All results below come from a machine-learned surrogate that estimates what the named method would give; none is a calculation or measurement. Some random noise has been added.

Estimated HSE06 hybrid DFT puts the binding energy (positive if they attract) (between neutral defects) for the B$_{i}$-Cu$_{Zn}$ associate in ZnO at 3.3 eV.
The estimated HSE06 hybrid DFT data give the binding energy (positive if they attract) (between neutral defects) for Ga on In's site next to Pt on In's site in bixbyite In2O3 (Ia-3) as about -0.5 eV.
For reference, the estimated r2SCAN meta-GGA dopant segregation energy (positive if the dopant prefers the semiconductor interior to every interface site) for the IrSi (MnP type)/SiGe(110) heterointerface hosting interstitial Zr (remark: an idealized interface) is -2.9 eV.
With estimated r2SCAN+rVV10, the work of separation for Rh(111) on Si-terminated La₂SiO₅(010) with 8.1 atoms/nm² of Mn trapped beneath the film (remark: this method failed a lab check: a work of adhesion's change between two substrates) is 1.6 J/m².
When a substitutional carbon impurity adjacent to boron at an interstitial site in germanium is treated with estimated HSE06 hybrid DFT, the E_bind for neutral defects (energy released on pairing) is about 2.66 eV.
The table lists the estimated r2SCAN meta-GGA solute segregation energy (energy with the dopant at its preferred interface site less that with it in the semiconductor) for an interstitial Cr atom located at the Ge(110)/Ni₃Ge boundary (remark: an idealized interface) as -2.1 eV.
The entry for the Naᵢ–Ba_Ti center in rutile (TiO₂) records the estimated HSE06 hybrid DFT binding energy Eb (neutral pair from neutral constituents, positive = bound) as about 3.24 eV.
For a system consisting of Cr on In's site next to interstitial vanadium in InGaZnO4 (P2/m, an ordered alloy), the estimated HSE06 hybrid DFT association energy for neutral defects (isolated defects minus complex) is 3.58 eV.
Q: What is the estimated HSE06 hybrid DFT complex binding energy (> 0 is attractive) for neutral pair from neutral constituents for a complex of a tungsten-on-silicon substitution and the silver interstitial in zinc-blende Si0.5Ge0.5 (an ordered alloy)? A: 1.3 eV.
Evaluating the binding energy (positive if they attract) (between neutral defects) for the As_Si-As_Si associate in zincblende Si0.5Ge0.5 (atomically ordered alloy) with estimated HSE06 hybrid DFT gives 0.37 eV.
The predicted trapping energy (energy released when the neutral cluster binds one more neutral interstitial) for the defect in diamond-cubic Ge made by adding the Hf_i defect to a vacancy decorated with two B on adjacent substitutional sites, using estimated HSE06 hybrid DFT, is about 5.00 eV.
The estimated r2SCAN+rVV10 data give the relaxed work of separation (cost per unit area of detaching the film, with the impurity on the more favourable face) for Os(0001) on rutile-type GeO₂(110) with C impurities at 1.4e14 cm⁻² where the two meet (remark: this method failed a lab check: a work of adhesion's change between two substrates) as 1.5 J/m².
Estimated binding energy of the added interstitial for the Al_i defect added to the dopant-decorated vacancy As4V in diamond-cubic Ge (Fd-3m) (remark: all defects neutral) (estimated HSE06 hybrid DFT): about 3.28 eV.
Note on the Cu(111)/MoSi-terminated Mo₃Si(001) interface after the addition of 7.4e14 H atoms per square centimetre (remark: not checked against measurements): relaxed work of separation with estimated r2SCAN meta-GGA is 1.9 J/m².
We report the estimated r2SCAN meta-GGA solute segregation energy (energy with the dopant at its preferred interface site less that with it in the semiconductor) for Al at a site normally held by Si at the interface of SiGe(110) with an overlayer of NiGa (CsCl type) (remark: an idealized interface) as about -1.3 eV.
For the segregation energy (negative when the best interface site is more stable than a site inside the semiconductor) for B substituting for Si sitting between the PdAs₂ film and the Si(001) surface (remark: an idealized interface), the estimated r2SCAN meta-GGA value is -0.5 eV.
According to estimated r2SCAN meta-GGA, the interface segregation energy (referenced to the dopant inside the semiconductor, negative if the best interface site attracts it) for a single Al atom replacing Si at the plane of contact between a-Sn₀.₆Zn₀.₄O₁.₆ and Si(001) (remark: an idealized interface; a learned potential made the glass) equals about -1.0 eV.
The predicted association energy (positive = bound) for neutral defects for the H_O–Si_Zr pair in monoclinic ZrO2 (P2_1/c, #14), using estimated HSE06 hybrid DFT, is 0.3 eV.
